According to ML-HSE06 hybrid DFT, Li23Zr12N23 in #1 has an estimated band gap of 1.73 eV.